# Estimates from a network trained on simulations for real and hypothetical materials

Q: What does ML-r2SCAN meta-GGA give for Zr$_{2}$O(AsO$_{4}$)$_{2}$ (C2/m, #12)?
A: The strongest infrared line is 748 cm-1.

Task: estimate the ML-r2SCAN+U and HSE06 result for Ti$_{4}$CrCo$_{3}$O$_{14}$ (Pc, #7).
Answer: strongest infrared line 407 cm-1

Q: What does ML-r2SCAN and HSE06 give for CaSiO$_{4}$ (P2$_{1}$/c, #14)?
A: The strongest infrared line is 896 cm-1.

Task: estimate the ML-r2SCAN meta-GGA result for Rb$_{2}$La$_{2}$Ta$_{4}$WO$_{17}$ (P2$_{1}$, #4).
Answer: strongest infrared line 271 cm-1

Q: What does ML-r2SCAN meta-GGA give for Sn$_{3}$Te$_{10}$Pb$_{2}$O$_{20}$ (P$\bar{1}$, #2)?
A: The strongest infrared line is 516 cm-1.

Q: What does ML-r2SCAN+rVV10 and r2SCAN give for SrCa5S6 (C2/m)?
A: The strongest infrared line is 220 cm-1.

Q: What does ML-r2SCAN meta-GGA give for Na2KAlF6 (P21/c)?
A: The strongest infrared line is 603 cm-1.

Task: estimate the ML-r2SCAN meta-GGA result for Sn$_{2}$SiO$_{6}$ (C2/c, #15).
Answer: strongest infrared line 910 cm-1

Q: What does ML-r2SCAN+rVV10 and r2SCAN give for CsYHf2I12 (P42/mmc)?
A: The strongest infrared line is 155 cm-1.

Task: estimate the ML-r2SCAN meta-GGA result for HfGeO$_{4}$ (I4$_{1}$md, #109).
Answer: strongest infrared line 341 cm-1

Task: estimate the ML-r2SCAN+rVV10 and r2SCAN result for TaI2Cl2 (Immm).
Answer: strongest infrared line 275 cm-1

Task: estimate the ML-r2SCAN meta-GGA result for Zn3Al2S6 (R3).
Answer: strongest infrared line 400 cm-1

Q: What does ML-r2SCAN+rVV10 and r2SCAN give for Si$_{2}$Ge$_{2}$Te$_{6}$SeS (P$\bar{1}$, #2)?
A: The strongest infrared line is 442 cm-1.

Task: estimate the ML-r2SCAN meta-GGA result for Cd$_{2}$ScNbO$_{6}$ (P2$_{1}$/c, #14).
Answer: strongest infrared line 267 cm-1

Task: estimate the ML-r2SCAN+rVV10 and r2SCAN result for LaTeO3(NO3) (Cmce).
Answer: strongest infrared line 1307 cm-1

Task: estimate the ML-r2SCAN and HSE06 result for Hf$_{3}$BeIn$_{4}$TeO$_{16}$ (I4/m, #87).
Answer: strongest infrared line 523 cm-1

Task: estimate the ML-r2SCAN meta-GGA result for Sr$_{2}$VO$_{3}$(PO$_{4}$) (Cm, #8).
Answer: strongest infrared line 952 cm-1

Task: estimate the ML-r2SCAN meta-GGA result for PbLaSn2SiP3S12 (P1).
Answer: strongest infrared line 548 cm-1

Q: What does ML-r2SCAN+rVV10 and HSE06 give for CuSn(NH$_{3}$)$_{2}$(SeH)$_{6}$ (P$\bar{1}$, #2)?
A: The strongest infrared line is 2936 cm-1.

Q: What does ML-r2SCAN meta-GGA give for CsAsO$_{2}$F$_{2}$ (Pnma, #62)?
A: The strongest infrared line is 899 cm-1.

Task: estimate the ML-r2SCAN meta-GGA result for double perovskite Ca$_{2}$InTaO$_{6}$.
Answer: strongest infrared line 400 cm-1

Task: estimate the ML-r2SCAN meta-GGA result for Li$_{3}$In(BO$_{3}$)$_{2}$ (P2$_{1}$/c, #14).
Answer: strongest infrared line 1257 cm-1

Q: What does ML-r2SCAN meta-GGA give for ScTaAlTlO6 (Pnma)?
A: The strongest infrared line is 466 cm-1.

Q: What does ML-r2SCAN+rVV10 and HSE06 give for YbZnCdCl$_{5}$ (P3m1, #156)?
A: The strongest infrared line is 206 cm-1.

Task: estimate the ML-r2SCAN meta-GGA result for Zr$_{2}$O(PO$_{4}$)$_{2}$ (C2/m, #12).
Answer: strongest infrared line 983 cm-1

Task: estimate the ML-r2SCAN and HSE06 result for CdPdO$_{3}$ (R$\bar{3}$, #148).
Answer: strongest infrared line 560 cm-1

Task: estimate the ML-r2SCAN meta-GGA result for triclinic Sr2Zn2SeSO2 (P1).
Answer: strongest infrared line 385 cm-1

Task: estimate the ML-r2SCAN meta-GGA result for BaPS (Pnma, #62).
Answer: strongest infrared line 213 cm-1

Q: What does ML-r2SCAN+rVV10 and PBEsol give for KGdZnS$_{3}$ (Cmcm, #63)?
A: The strongest infrared line is 179 cm-1.

Task: estimate the ML-r2SCAN+U and HSE06 result for Mn$_{3}$Ga$_{4}$V$_{6}$O$_{24}$ (C2/m, #12).
Answer: strongest infrared line 704 cm-1

Q: What does ML-r2SCAN meta-GGA give for Na$_{5}$Ti$_{2}$F$_{13}$ (C2/m, #12)?
A: The strongest infrared line is 552 cm-1.

Q: What does ML-r2SCAN meta-GGA give for Ba$_{5}$SrPa$_{2}$Ta$_{2}$O$_{16}$ (P$\bar{3}$m1, #164)?
A: The strongest infrared line is 382 cm-1.